ML-r2SCAN+rVV10 predicts that amorphous Si96Mo4 oxynitride with 63% N (remark: a learned potential made the glass) has a mass density (ρ) of 2.99 g/cm^3. ML-DFT-r2SCAN gives a (10-17)-oriented surface of C2Mn3Ge in R-3m a γ_surf of 1.49 J/m^2.